Machine-learning estimates, not calculations

[estimated r2SCAN+rVV10] orthorhombic germanium monosulfide (100)/cubic carbon(110) junction: interface separation energy = 2.04 J m⁻²
[estimated r2SCAN+rVV10] cubic copper(110)/cubic ZrRh3(100) junction: interface separation energy = 3.5 J m⁻²
[estimated r2SCAN+rVV10] hexagonal LaCu2(10-10)/monoclinic Hf2Te(001) junction: interface separation energy = 1.63 J m⁻²
[estimated r2SCAN+rVV10] hexagonal manganese antimonide (10-10)/cubic Co2FeAl(110) junction: interface separation energy = 2.86 J m⁻²
[estimated r2SCAN+rVV10] hexagonal hafnium(10-11)/cubic barium sulfide (100) junction (remark: this method failed a lab check: work of separation): interface separation energy = 1.11 J m⁻²
[estimated r2SCAN+rVV10] cubic trichromium silicide (100)/cubic lithium(100) junction: interface separation energy = 2.13 J m⁻²
[estimated r2SCAN+rVV10] tetragonal TaRu(101)/cubic holmium arsenide (100) junction: interface separation energy = 2.43 J m⁻²
[estimated r2SCAN+rVV10] P6/mmm YCo5(10-10) on P63/mmc Nb4AlC3(0001): interface separation energy = 4.67 J m⁻²
[estimated r2SCAN+rVV10] tetragonal pentatantalum trisilicide (211)/cubic sodium(110) junction: interface separation energy = 1.34 J m⁻²
[estimated r2SCAN+rVV10] cubic ZrRh3(111)/cubic ZrIr3(111) junction: interface separation energy = 5.62 J m⁻²
[estimated r2SCAN+rVV10] hexagonal zirconium(10-10)/trigonal praseodymium oxyselenide (01-11) junction (remark: this method failed a lab check: work of separation): interface separation energy = 1.95 J m⁻²
[estimated r2SCAN+rVV10] cubic V3Ge(100)/rhombohedral copper indium oxide (11-20) junction (remark: this method failed a lab check: work of separation): interface separation energy = 3.03 J m⁻²